1. NaBaP in P-62m: ML-r²SCAN ΔE to next CB 0.32 eV
2. Cu3CdCa2As4 in P-4m2: ML-r²SCAN S-wave velocity VS 2.14 km/s
3. LaNaP2O7 in P1: ML-r²SCAN ε_ion 6.6
4. Cu2SrAs2 in I4/mmm: ML-r²SCAN imaginary part of the dielectric constant due to interband transitions at 3 eV 8.9